Values estimated by a neural network for possibly hypothetical materials.

Calculations on a (02-21) slab of Ba3ScSb3 (R3c) (from the bulk band edges) with ML-r²SCAN+rVV10 yield an electron affinity (EA) of 2.43 eV.

Calculations on ZrVN2 (R-3m) with ML-DFT (r2SCAN) yield a cohesion energy of 6.53 eV atom⁻¹.

Calculations on Sr3Ti2O7 (I4/mmm) with ML-r²SCAN shifted to the HSE06 gap yield a static index of refraction (electronic only) of 2.13.

Calculations on Sr3GdRhO6 (R-3c) with ML-r²SCAN shifted to the HSE06 gap yield a refractive index at 589 nm for light polarized along c of 2.20.

Calculations on NbGa3Tc6Ru2 (P4/mmm) with ML-DFT (r2SCAN) yield a second-order elastic constant C33 of 370 GPa.

With ML-DFT (r2SCAN), we obtain for CoZnIn (Pmmm) (remark: probably metallic, and in good metals electrons carry most of the heat) an amorphous limit of the lattice thermal conductivity of 0.83 W/m·K.

With ML-r²SCAN+U, we obtain for Ni3MoO6 (P-1) a valence band DOS mass of 5.7 mₑ.

With ML-r²SCAN with HSE06 band edges, we obtain for an Al-site vacancy in Li3AlO3 (P21/c) (in the growth environment that most promotes this defect) (remark: further charges may be stable) a formation energy (charge +2, Fermi level at VBM) of 2.86 eV.

With ML-DFT (r2SCAN), we obtain for Sc3Zn20Ga4Rh21 (P-4m2) a formation enthalpy with spin-orbit coupling of -0.55 eV atom⁻¹.

Calculations on TiAuMg2 (Pmma) with ML-DFT (r2SCAN) yield a 700–1350 nm absorption cross section per volume of a sphere in water in the small-particle limit of 4.38 μm²/μm³.

Calculations on Pa2CrIr3O14 (Fm-3m) with ML-DFT (r2SCAN) yield a lowest energy among non-FM spin configurations, referenced to FM of 1 meV per magnetic atom.

With ML-r²SCAN+rVV10 with HSE06 band edges, we obtain for R-3m Sr3V2O8(01-12) on Pnma SrSnO3(001) an electron barrier from the substrate into the film of 1.42 eV.

With ML-r²SCAN+U, we obtain for Co3B7O13F (R3c) a separation of the two highest valence bands in the VBM spin channel of 0.004 eV.

With ML-DFT (r2SCAN), we obtain for FeZrSe (F-43m) a universal anisotropy index A^U of 0.32.

Calculations on Fe2MnSn (I4mm) with ML-DFT (r2SCAN) yield a resistivity–mean free path product along the best axis of 20.5 ×10⁻¹⁶ Ω m².

Calculations on amorphous lanthanum titanium oxide (La0.91Ti0.09O1.545) with ML-r²SCAN+rVV10 (remark: a learned potential made the glass) yield an average coordination number of the cations of 6.33.